Machine-learning estimates, not calculations

| Compound | Symmetry | System | Theory | Remark | Result |
|---|---|---|---|---|---|
| monoclinic HfO2 | - | B on the Hf site next to Sc substituting for Hf | ML-HSE06 | - | charge-conserving binding energy for B_Hf(-1) + Sc_Hf(-1) → B_Hf–Sc_Hf(-2) 0.01 eV |
| θ-Al2O3 | - | single Sr atom replacing Al and P on the Al sublattice side by side | estimated HSE06 | shallow levels aren't counted | +2/+1 ionization level above the VBM 0.38 eV |
| β-Si3N4 | P63/m | vacancy on the N sublattice next to a single Si vacancy | ML-estimated HSE06 | - | binding energy (positive if they attract) (Fermi level at mid-gap) 4.54 eV |
| AlN | - | As in interstitial configuration in the +3 charge state, wurtzite | surrogate r2SCAN | - | diffusion barrier 1.54 eV |
| rutile SnO2 | P42/mnm | 1NN complex of the As-on-O substitution with a single Al atom replacing Sn | estimated HSE06 | shallow levels aren't counted | ε(+5/+4) − E_V 0.17 eV |
| α-quartz SiO2 | P3221 | Re on the Si site beside P at an O site | ML-HSE06 | - | Fermi-level-dependent binding energy at the conduction band's bottom 0.4 eV |
| CdTe | F-43m | interstitially diffusing Be with charge +2, zinc-blende | surrogate r2SCAN | - | migration barrier 0.66 eV |
| 3C-SiC | F-43m | Ge_Si-H_i complex | surrogate HSE06 | shallow levels aren't counted | +1/-1 level, VBM-referenced 1.85 eV |
| HfZrO4 | Pc | nearest-neighbour configuration of the Si_Hf substitutional defect and one Lu atom in place of a host Hf atom, an ordered alloy | ML-predicted HSE06 | - | pair binding energy at total charge -3 -0.13 eV |
| In2O3 | Ia-3 | P migration by the vacancy mechanism, bixbyite, on In's site, paired with a vacancy of In, charge -1 | ML-estimated r2SCAN | - | activation energy for migration 2.75 eV |
| h-BN | P63/mmc | nearest-neighbour pair of Fe on the B sublattice and the Be-on-B substitution | surrogate HSE06 | - | complex binding energy for total charge -1 0.25 eV |
| monoclinic ZrO2 | - | complex of Al on the Zr sublattice and the Fe-on-Zr substitution at nearest-neighbour separation | surrogate HSE06 | shallow levels aren't counted | transition level above valence band (-1/-2) 1.59 eV |